Estimates, from a fitted model

# ML-estimated electron affinity [electron volts]; ML-estimated band gap [electron-volts]; ML-estimated highest phonon frequency [cm⁻¹]; ML-estimated bulk modulus [GPa]
CoGe$_2$P$_2$ | 4.64 0.40 417 124
Nd6Se4Ir2S9 | 4.31 1.4 326 77
Sr$_3$Sb$_2$ [No. 164] | 2.39 1.2 149 32.9
Ir0.67Se1.94O0.06 | 4.65 0.64 323 93
ZnH$_2$ | 2.50 4.6 1785 23.2
Cu$_{1.78}$Se$_{0.3}$S$_{0.7}$ | 3.80 1.9 319 81
Ti$_2$Dy$_2$Ca$_3$O$_{10}$ | 2.62 3.7 765 147
Tl$_{0.6}$Ho$_{1.4}$Te$_3$ | 3.96 0.59 161 38.5